Every entry in this file is a machine-learned estimate of what the listed functional would return, not a calculated or measured result. Some random noise has been added.

The surrogate r2SCAN result for the dopant segregation energy (positive if the dopant prefers the semiconductor interior to every interface site) of one P atom in place of a host Si atom at the buried interface of Ti3Pd5-covered Si(110) (remark: an idealized interface) is -0.5 eV.
For the Sb_Si substitutional defect at the junction of NiGe and Si(001) (remark: an idealized interface), surrogate r2SCAN gives the segregation energy (final minus initial energy as the dopant leaves the semiconductor interior for the best interface site) as -0.79 eV.
With surrogate r2SCAN, the segregation energy (energy change on moving the dopant from inside the semiconductor to its most stable interface site) for an interface between ZrIr3 and Si(111) containing the Zr_i defect (remark: an idealized interface) is -2.60 eV.
Within the surrogate r2SCAN approximation, the segregation energy (dopant energy at the best interface site minus that inside the semiconductor) for W at an interstitial site located at the Ge(001)/amorphous Al0.8Y0.2O1.5 boundary (remark: an idealized interface; a learned potential made the glass) takes the value -2.13 eV.
Within surrogate r2SCAN, the dopant segregation energy (positive if the dopant prefers the semiconductor interior to every interface site) for Ni at an interstitial site placed at the Lu-on-Si(111) interface (remark: an idealized interface) comes to -2.3 eV.
In this work, the segregation energy (negative when the best interface site is more stable than a site inside the semiconductor) for Ni3B on Si(110) with a substitutional Ge atom at the interface (remark: an idealized interface) at the surrogate r2SCAN level is -0.15 eV.
According to surrogate r2SCAN, the best-site segregation energy for a single Ta interstitial at the interface of SiGe(001) with an overlayer of Ir2Si (Co2Si type) (remark: an idealized interface) equals -3.2 eV.
Property: interface segregation energy (referenced to the dopant inside the semiconductor, negative if the best interface site attracts it); system: an extra Pd atom between lattice sites at the interface between Ni2B (relaxed from COD 1511265) and Si(001) (remark: an idealized interface); surrogate r2SCAN value: about -1.5 eV.
Method: surrogate r2SCAN; property: segregation energy (negative when the best interface site is more stable than a site inside the semiconductor); structure: the Mo3Si (A15)/Ge(001) heterointerface hosting a single Bi atom replacing Ge (remark: an idealized interface); value: -0.9 eV.
The surrogate r2SCAN number for the segregation energy (minimum dopant energy over interface sites minus its energy within the semiconductor) of the Sb_Si substitutional defect at the Si(001) face beneath a layer of PtGe2 (remark: an idealized interface) is -0.9 eV.
Using surrogate r2SCAN, we find that the interfacial dopant segregation energy for Pt at an interstitial site at the junction of amorphous Y0.8Al0.2O1.5 and Si(001) (remark: an idealized interface; a learned potential made the glass) is -0.9 eV.
With the surrogate r2SCAN functional, the best-site segregation energy (interface minus semiconductor interior) for an interface between amorphous Zr0.9Y0.1O1.95 and Si(001) containing the S_i defect (remark: an idealized interface; a learned potential made the glass) works out to -3.0 eV.
